{"formula": "CaTiN2", "sg": "P4/nmm", "xc": "ML-r²SCAN", "formation energy from the elements [eV per atom]": -1.7}
{"formula": "monoclinic cadmium aluminum ruthenium oxide Cd6AlRu2O12", "sg": "C2/m, No. 12", "xc": "ML-r²SCAN", "formation energy from the elements [eV per atom]": -1.4}
{"formula": "La2Ta2Ru", "sg": "I4/mmm", "xc": "ML-r²SCAN", "formation energy from the elements [eV per atom]": -0.1}
{"formula": "Tl20AgGe5O4", "sg": "F-43m", "xc": "ML-r²SCAN", "formation energy from the elements [eV per atom]": -0.2}
{"formula": "Cs2TaF7", "sg": "P1", "xc": "ML-r²SCAN", "formation energy from the elements [eV per atom]": -3.5}
{"formula": "triclinic Tm3Cu6Mo2WN3", "sg": "P1, No. 1", "xc": "ML-r2SCAN+rVV10", "formation energy from the elements [eV per atom]": -0.6}
{"formula": "TiMo5Re4", "sg": "R-3m", "xc": "ML-r²SCAN", "formation energy from the elements [eV per atom]": -0.1}
{"formula": "trigonal Y12Cr3Co4Cu9Re10", "sg": "P-3m1, No. 164", "xc": "ML-r²SCAN", "formation energy from the elements [eV per atom]": -0.1}
{"formula": "orthorhombic niobium beryllium silicide Nb2BeSi", "sg": "Amm2, No. 38", "xc": "ML-r²SCAN", "formation energy from the elements [eV per atom]": -0.6}
{"formula": "N16H12ClFO3Se", "sg": "P-1", "xc": "ML-r2SCAN+rVV10", "formation energy from the elements [eV per atom]": -0.2}
{"formula": "rhombohedral NdSr3 intermetallic", "sg": "R-3m, No. 166", "xc": "ML-r²SCAN", "formation energy from the elements [eV per atom]": 0.1}
{"formula": "hexagonal SrPd2Pr intermetallic", "sg": "P63/mmc, No. 194", "xc": "ML-r2SCAN+rVV10", "formation energy from the elements [eV per atom]": -0.7}